* Au2CuNi2 (space group #166): ML-r²SCAN fraction of daylight transmitted by a 10-nm-thick film 28.4 %
* As3Ca16Ga3P2S8 (space group #166): ML-r²SCAN+rVV10 fraction of daylight transmitted by a 10-nm-thick film 69.1 %